Approximate values: calculated results with some random noise added.

Within approximate DFT-HSE06, the metastable transition level ε(3-/4-) measured down from the CBM for a complex of Hf incorporated on the Si sublattice and P incorporated on the Si sublattice (Hf$_\text{Si}$–P$_\text{Si}$) in β-Si$_{3}$N$_{4}$ comes to 0.4 eV.
The approximate r2SCAN with HSE06 band edges result for the p-type Schottky barrier height of ditantalum silicide on silicon(111), with Mg segregation (remark: this method failed its lab check) is about 0.45 eV.
Question: For a hexagonal boron nitride (0001)/tetragonal tellurium dioxide (101) heterostructure, what is the VBM of BN relative to TeO$_{2}$ in approximate r2SCAN+rVV10 with HSE06 band edges? Answer: about 0.77 eV.
For a system consisting of In0.5625Al0.4375P/In0.4375Ga0.5625As0.125P0.875 on GaAs(001), the approximate HSE06+SOC VBM of In$_{0.5625}$Al$_{0.4375}$P relative to In$_{0.4375}$Ga$_{0.5625}$As$_{0.125}$P$_{0.875}$ is -0.24 eV.
Entry for interstitial Sn (Sn$_\text{i}$) diffusion in InP (F-43m, zinc-blende, neutral): approximate DFT-HSE06 3D migration energy barrier E$_{m}$ = 0.4 eV.
System: Sc substituting for Al, Ga or In at the In$_{0.5}$Al$_{0.5}$As/In$_{0.5}$Ga$_{0.5}$As(001) interface (1.44×10¹⁴ per cm²); functional: approximate DFT-r2SCAN; relative energy when substituting for Al in the first In$_{0.5}$Al$_{0.5}$As atomic layer (main interface site = 0): 0.06 eV.
